# Learned estimates of DFT results for known or invented materials

Si0.5Ge0.375Sn0.125/Mg0.5625Hg0.4375Se heterojunction, coherently strained to (001)-oriented InP
functional: ML-HSE06+SOC
remark: this method failed a lab check
valence-band offset (Si0.5Ge0.375Sn0.125 minus Hg0.4375Mg0.5625Se): 1.2 eV

Sc6RuGa5 (space group Cmmm)
functional: ML-DFT-r2SCAN
K_0: 95 GPa

Li2NbVS4 (space group P-6m2), at 300 K
functional: ML-r²SCAN+rVV10
isotope-pure lattice thermal conductivity (LTC): 11 W m⁻¹ K⁻¹

triclinic La17TiBa6O36 (space group No. 1), (100)-oriented surface
functional: ML-DFT-r2SCAN
surface formation energy: 0.8 J m⁻²

amorphous Si35Ir33Sn32 oxide
functional: ML-DFT-r2SCAN
remark: a learned potential made the glass
static dielectric constant: 10

K(NH3)2I (space group C2/c)
functional: ML-r²SCAN+rVV10
average electron effective mass: 0.4 mₑ

triclinic Ag7NbSe6 (space group No. 1)
functional: ML-DFT-r2SCAN
effective mass of holes: 1.2 mₑ

amorphous Hf53Cu36La11 oxide
functional: ML-DFT-r2SCAN
remark: a learned potential made the glass
static dielectric constant: 19

TiSn5O12 (space group Cmmm), Sn on Ti's site
functional: ML-r²SCAN with HSE06 band edges
remark: further charges may be stable
E(0/−) - E_VBM: 3.6 eV

R32 Ga7Te10(01-12) on I4/mcm KN3(112)
functional: ML-r²SCAN+rVV10 with HSE06 band edges
valence-band offset (Ga7Te10 minus KN3): 1.8 eV

Sn4As3 on Si(110), with segregated Zr
functional: ML-r²SCAN with HSE06 band edges
remark: this method failed a lab check
Φ_Bn: 0.4 eV

triclinic NaSc2GeSbP2S11 (space group No. 1)
functional: ML-DFT-HSE06
clamped-ion dielectric permittivity ε(∞): 5.9